Approximate values: calculated results with some random noise added.

System: diffusion of Au-site Sn via Au vacancies in fcc Au (Fm3̄m); functional: approximate DFT-r2SCAN; migration barrier (in all three dimensions): 0.6 eV.
Going by approximate DFT-HSE06, the migration barrier (in all three dimensions) for Sn hopping between interstitial positions in zinc-blende CdTe (F4̄3m, charge state +2) should be about 0.9 eV.
For O migration by the interstitial mechanism in Si3N4 (P63/m, β-phase, charge -2), the migration barrier (along [0 0 1]) at the approximate DFT-r2SCAN level of theory is 0.7 eV.
Here the migration barrier (along [1 -1 0]) for F migration by the interstitial mechanism in TiO2 (P42/mnm, rutile, charge +1) (remark: At the highest saddle the closed shell isn't the lowest electronic state) is given by approximate DFT-HSE06 as about 2.8 eV.
The table lists the approximate DFT-r2SCAN migration barrier (in all three dimensions) for H migration by the interstitial mechanism in Si (Fd-3m, diamond-cubic, charge +1) as 0.88 eV.
What does approximate DFT-r2SCAN give for the migration barrier (in all three dimensions) of N hopping between interstitial positions in zinc-blende InP (F4̄3m, charge state 0, unpaired electrons: 1) (remark: In r2SCAN, at the highest saddle, a mostly filled level lies 0.20 eV above the host's conduction edge, so with that method's gap the defect may not hold this charge there)? 1.5 eV.
Checked the approximate DFT-r2SCAN migration barrier (in all three dimensions) for Be hopping between interstitial positions in diamond-cubic C (Fd3̄m, charge state +2) and got 1.78 eV.
For As migration by the interstitial mechanism in BN (F-43m, zinc-blende, charge -1), the migration barrier (in all three dimensions) expected from approximate DFT-HSE06 is 7.1 eV.
Next is Pd hopping between interstitial positions in polar orthorhombic HfO₂ (Pca2₁, charge state 0), where approximate DFT-HSE06 puts the migration barrier (along [0 0 1]) at about 1.2 eV.
The table lists the approximate DFT-HSE06 migration barrier (within the (0 0 1) plane) for As hopping between interstitial positions in bulk 2H-S₂W (P6₃/mmc, charge state +1, unpaired electrons: 2) (remark: r2SCAN's barrier changed by -0.22 eV from the smaller supercell to the larger, so it may not be converged in the cell's size) as 0.3 eV.
In the approximate DFT-HSE06 description of Cl hopping between interstitial positions in rhombohedral LiO₃Ta (R3c, charge state -1) (remark: In r2SCAN another form that isn't compact lies up to 0.3 eV below the one that the barrier counts from), the migration barrier (in all three dimensions) is 1.04 eV.
The value we adopt for the approximate DFT-HSE06 migration barrier (along [0 0 1]) of Co migration by the interstitial mechanism in Al2O3 (R-3c, corundum, charge +3) (remark: At the highest saddle the closed shell isn't the lowest electronic state; If the spin changes on the way, to 4 unpaired electrons, the barrier in r2SCAN in the smaller cell could be as low as 4.15 eV; If the spin changes on the way, to 2 unpaired electrons, the barrier in r2SCAN could be as low as 3.87 eV; If the spin changes on the way, to 2 unpaired electrons, the barrier in HSE06 could be as low as 3.60 eV) is about 4.12 eV.
The migration barrier (in all three dimensions) that approximate DFT-r2SCAN assigns to C migration by the vacancy mechanism in Si (Fd-3m, diamond-cubic, on Si's site, paired with a vacancy of Si, charge 0, unpaired electrons: 2) (remark: If the spin changes on the way, to 0 unpaired electrons, the barrier in r2SCAN could be as low as 2.46 eV; If the spin changes on the way, to 0 unpaired electrons, the barrier in HSE06 could be as low as 2.37 eV) is about 2.4 eV.
